Estimates, from a fitted model

In the case of cubic KB (P-43n), the room-temperature ML-estimated elastic stiffness constant C11 is 83 GPa.
In the case of monoclinic La2Tm4C5Se15 (P21), the room-temperature ML-estimated band gap is 0.22 eV.
In the case of LiCuIn1.92Ga0.08Se4, the room-temperature ML-estimated band gap is 1.51 eV.
In the case of Tl2Sm3O3F5, the room-temperature ML-estimated band gap is 3.91 eV.
In the case of NaInS1.8Se0.2, the room-temperature ML-estimated band gap is 1.38 eV.
In the case of ScBr3, the room-temperature ML-estimated IP is 7.97 eV.
In the case of GaSe0.1Te0.9, the room-temperature ML-estimated band gap is 1.83 eV.
In the case of Cr5Y3O12, the room-temperature ML-estimated Debye temperature Θ_D is 608 K.